Estimates, from a fitted model

Does anyone have the ML-estimated Debye temperature θ_D of TiPRu2 handy?
It's 414 K.
The ML-estimated Debye temperature of CoHO (room temperature) is 562 K.